Estimates for ideal, clean interfaces

## R-3m Sb(0001) on R-3m SrSn2As2(0001)
surrogate r²SCAN+rVV10 results
work of separation: 0.6 J m-2

## Fd-3m LaNi2(110) on Pm-3m YB6(110)
surrogate r²SCAN+rVV10 results
work of separation: 3.57 J m-2